VCr2Rb3O6 [C2/m, No. 12] | ML-r2SCAN+U shifted to the HSE06 gap | optical birefringence (λ → ∞): 0.126
C14H11NO [Pca21, No. 29] | ML-r2SCAN+rVV10 shifted to the HSE06 gap | optical birefringence (λ → ∞): 0.31
Pb3Nb2SeO4F10 [R3, No. 146] | ML-r2SCAN+rVV10 shifted to the HSE06 gap | optical birefringence (λ → ∞): 0.100
Ca3V2SiNi2O13 [P-1, No. 2] | ML-r2SCAN+U shifted to the HSE06 gap | optical birefringence (λ → ∞): 0.28